## Co(0001)–BP(110) interface
ML-r2SCAN+rVV10 with HSE06 band edges results
n-type SBH: 1.26 eV